Task: estimate the ML-DFT (r2SCAN) result for Pt<sub>6</sub>TiSm [P4/mmm].
Answer: transverse sound speed 2.21 km/s